Estimates from a network trained on simulations for real and hypothetical materials (not calculations)

ML-r²SCAN+U predicts that Cu3HgMnAsO6 (C2) has a G-modulus of 30.9 GPa.

ML-PBEsol predicts that Sc3NbN4 (Pm-3m) has a G-modulus of 184 GPa.

ML-r2SCAN gives K6PdGe2 (P4/mmm, #123) a G-modulus of 5.8 GPa.

ML-r2SCAN predicts that Eu(HF2)2 (Fddd) has a G-modulus of 18.5 GPa.

ML-r2SCAN gives Mg2YIr4Ge (P4/mmm) a G-modulus of 85 GPa.

ML-r2SCAN predicts that Sr4PtAu (P4/mmm, #123) has a G-modulus of 13.8 GPa.

ML-r²SCAN+U predicts that HgMnGe2W2O12 (P-3, #147) has a G-modulus of 46.5 GPa.

ML-r2SCAN predicts that Th2Ta6Al3Fe6Si5 (P6_3/mmc, #194) has a G-modulus of 104 GPa.

ML-r2SCAN predicts that PrFeNi3 (I4mm) has a G-modulus of 46.6 GPa.

ML-r2SCAN gives Ca2AuGa (Amm2, #38) a G-modulus of 16.0 GPa.

ML-PBEsol gives La3Ru (Pm-3n, #223) a G-modulus of 12.7 GPa.

ML-r2SCAN predicts that Ce3SnO8 (C2/c) has a G-modulus of 67 GPa.